- CaSnO3 (R-3), Ce on Ca's site: ML-DD-RSH-CAM (remark: further charges may be stable) charge-state transition level (0/-) under the CBM 0.5 eV
- Au₇Nd₃Sb₄ (#12): ML-r2SCAN width of the hyperbolic region 0.00 eV
- NiCu₆Sc₁₁Ge₁₂ (#119): ML-r2SCAN minimum Drude plasma frequency over polarization directions 1.6 eV
- ZnV₄MgO₁₂ (#2): ML-r2SCAN+U highest lattice vibrational frequency 1056 1/cm
- SnCo₂Sc₈ (#12): ML-r2SCAN ħω_p,min 1.3 eV
- Pd₁₀Fe₁₀Tl₃ (#63): ML-r2SCAN ħω_p,min 3.5 eV
- Au₆Cu₂Y₃La (#25): ML-r2SCAN speed of longitudinal sound waves 3.4 km/s
- Al₂Au₂RhSn (#164): ML-r2SCAN stiffness matrix element C13 87 GPa